# Values estimated by a neural network for real and hypothetical materials

ML-HSE06 gives orthorhombic ClH₄H₂PO₂ in Cmme an estimated least direct gap of 6.90 eV.